ML estimates for materials that may not exist (not calculations).

We ran an ML model of the study of a defect (r2SCAN+rVV10, against HSE06's band edges) on a vanadium substitutional on antimony in tetragonal ordered Ga0.5Al0.5Sb (P-4m2, No. 115) (remark: further charges may be stable) and found that its ΔE_f of the defect at midgap under optimal growth conditions for its formation is 2.38 eV.
When an indium substitutional on nickel (In_{Ni}) in trigonal RbNi2AlO6 (P-31m, No. 162) is calculated with an ML model of the study of a defect (r2SCAN, against HSE06's band edges) (remark: further charges may be stable), the ΔE_f of the defect at midgap under optimal growth conditions for its formation is 2.72 eV.
When interstitial Al in PbSnTe2 (P4/mmm) is calculated with an ML model of the study of a defect (r2SCAN+rVV10, against HSE06's band edges) (remark: further charges may be stable), the ΔE_f of the defect at midgap under optimal growth conditions for its formation is 1.70 eV.
We ran an ML model of the study of a defect (r2SCAN+rVV10, against HSE06's band edges, with one trapped carrier's self-interaction removed) on a nitrogen substitutional on selenium (N_{Se}) in cubic Cd3BeSe4 (P-43m, No. 215) (remark: further charges may be stable) and found that its ΔE_f of the defect at midgap under optimal growth conditions for its formation is 3.02 eV.
When a hydrogen interstitial (H_{i}) in monoclinic LiHfGeTaO6 (C2, No. 5) is calculated with an ML model of the study of a defect (r2SCAN, against HSE06's band edges) (remark: further charges may be stable), the ΔE_f of the defect at midgap under optimal growth conditions for its formation is 0.95 eV.
When the sulfur vacancy (V_{S}) in monoclinic Zn2Ag4SnPbS8 (P21, No. 4) (Δμ at the growth limit of lowest defect ΔH_f) is calculated with ML-r2SCAN with HSE06 band edges (remark: further charges may be stable), the formation energy for E_F in the middle of the band gap is 0.86 eV.
We ran ML-r2SCAN with HSE06 band edges on a molybdenum substitutional on vanadium (Mo_{V}) in monoclinic K3VO3S (P21/m, No. 11) (Δμ at the growth limit of lowest defect ΔH_f) (remark: further charges may be stable) and found that its formation energy for E_F in the middle of the band gap is -0.22 eV.
We ran ML-r2SCAN+rVV10 with HSE06 band edges on a silver antisite on the calcium site (Ag_{Ca}) in monoclinic CaAgBiTe3 (P21/m, No. 11) (Δμ at the growth limit of lowest defect ΔH_f) (remark: further charges may be stable) and found that its formation energy for E_F in the middle of the band gap is 0.00 eV.
When a silicon substitutional on tellurium (Si_{Te}) in tetragonal AgMg2AlTe4 (I-42m, No. 121) (Δμ at the growth limit of lowest defect ΔH_f) is calculated with ML-r2SCAN+rVV10 with HSE06 band edges (remark: further charges may be stable), the formation energy for E_F in the middle of the band gap is 2.95 eV.
When a copper substitutional on beryllium (Cu_{Be}) in monoclinic ZnBe2Te3 (Cc, No. 9) is calculated with an ML model of the study of a defect (r2SCAN, against HSE06's band edges) (remark: further charges may be stable), the ΔE_f of the defect at midgap under optimal growth conditions for its formation is -0.37 eV.
We ran ML-r2SCAN with HSE06 band edges on the calcium vacancy (V_{Ca}) in tetragonal CaZrSe2O8 (I-4m2, No. 119) (Δμ at the growth limit of lowest defect ΔH_f) (remark: further charges may be stable) and found that its formation energy for E_F in the middle of the band gap is 1.11 eV.
We ran ML-r2SCAN+rVV10 with HSE06 band edges on a cobalt substitutional on tellurium (Co_{Te}) in monoclinic Cu2MgSiTe3S (Cm, No. 8) (Δμ at the growth limit of lowest defect ΔH_f) (remark: further charges may be stable) and found that its formation energy for E_F in the middle of the band gap is 2.73 eV.
When a palladium substitutional on gallium (Pd_{Ga}) in cubic gallium arsenide (GaAs) (F-43m, No. 216) is calculated with an ML model of the study of a defect (r2SCAN+rVV10, against HSE06's band edges) (remark: further charges may be stable), the ΔE_f of the defect at midgap under optimal growth conditions for its formation is 1.88 eV.
We ran ML-r2SCAN with HSE06 band edges on S vacancy in Nd4Ge3S12 (R3c) (in the growth that favours it most) (remark: further charges may be stable) and found that its formation energy for E_F in the middle of the band gap is 0.98 eV.
We ran ML-r2SCAN with HSE06 band edges on an aluminum substitutional on zinc (Al_{Zn}) in monoclinic Ba2ZnO3 (C2/c, No. 15) (Δμ at the growth limit of lowest defect ΔH_f) (remark: further charges may be stable) and found that its formation energy for E_F in the middle of the band gap is -0.49 eV.
When S vacancy in BiPS3 (R3m) (in the growth that favours it most) is calculated with ML-r2SCAN+rVV10 with HSE06 band edges (remark: further charges may be stable), the formation energy for E_F in the middle of the band gap is 0.47 eV.
When a nickel substitutional on indium (Ni_{In}) in monoclinic silver indium tungstate (AgInW2O8) (P2/c, No. 13) (Δμ at the growth limit of lowest defect ΔH_f) is calculated with ML-r2SCAN with HSE06 band edges (remark: further charges may be stable), the formation energy for E_F in the middle of the band gap is 0.48 eV.
When a nickel substitutional on copper (Ni_{Cu}) in rhombohedral copper indium oxide (CuInO2) (R-3m, No. 166) (Δμ at the growth limit of lowest defect ΔH_f) is calculated with ML-r2SCAN with HSE06 band edges (remark: further charges may be stable), the formation energy for E_F in the middle of the band gap is 1.33 eV.
When a magnesium substitutional on gallium (Mg_{Ga}) in triclinic Li3Al8Ga7As14P2 (P-1, No. 2) is calculated with an ML model of the study of a defect (r2SCAN+rVV10, against HSE06's band edges) (remark: further charges may be stable), the ΔE_f of the defect at midgap under optimal growth conditions for its formation is 0.21 eV.
When a native yttrium interstitial (Y_{i}) in tetragonal yttrium oxyfluoride (YOF) (P4/nmm, No. 129) (Δμ at the growth limit of lowest defect ΔH_f) is calculated with ML-r2SCAN with HSE06 band edges (remark: further charges may be stable), the formation energy for E_F in the middle of the band gap is 2.03 eV.
We ran ML-r2SCAN with HSE06 band edges on a niobium antisite on the tellurium site (Nb_{Te}) in monoclinic Nb2Te4O13 (Pc, No. 7) (Δμ at the growth limit of lowest defect ΔH_f) (remark: further charges may be stable) and found that its formation energy for E_F in the middle of the band gap is 1.22 eV.
We ran ML-r2SCAN+rVV10 with HSE06 band edges on Se on W's site in W2SeS3 (Pm) (in the growth that favours it most) (remark: further charges may be stable) and found that its formation energy for E_F in the middle of the band gap is 3.95 eV.
When a phosphorus substitutional on selenium (P_{Se}) in rhombohedral ordered Hg0.5Zn0.5Se (R3m, No. 160) (Δμ at the growth limit of lowest defect ΔH_f) is calculated with ML-r2SCAN+rVV10 with HSE06 band edges (remark: further charges may be stable), the formation energy for E_F in the middle of the band gap is 0.93 eV.
We ran ML-r2SCAN+rVV10 with HSE06 band edges on a lanthanum substitutional on barium (La_{Ba}) in hexagonal Ba3SbN (P63/mmc, No. 194) (Δμ at the growth limit of lowest defect ΔH_f) (remark: further charges may be stable) and found that its formation energy for E_F in the middle of the band gap is -0.25 eV.